Calculated results with some random noise added

hexagonal La2O3 (space group P-3m1), N-N pair (NO–NO); approximate HSE06 (remark: a level of N_O–N_O may be missing); association energy (Fermi level in the middle of the gap, > 0 is attractive): 1.17 eV
diamond cubic Si (space group Fd-3m), As on Si's site next to interstitial N; approximate HSE06; association energy (neutral pair from neutral constituents, > 0 is attractive): 1.04 eV
m-ZrO2, F-C pair (F_i–C_O); approximate HSE06 (remark: C_O–F_i(+4) can rearrange into a lower defect; C_O–F_i can rearrange into a lower defect; F_i can rearrange into a lower defect); association energy (C_O[5+] + F_i[1-] -> (C_O–F_i)[4+], > 0 is attractive): 2.19 eV
monoclinic HfO2, S-N pair (SO–NO); approximate HSE06 (remark: the host may rearrange around N_O–S_O(+3); a level of N_O–S_O may be missing); association energy (N_O[1+] + S_O[2+] -> (N_O–S_O)[3+], > 0 is attractive): 2.28 eV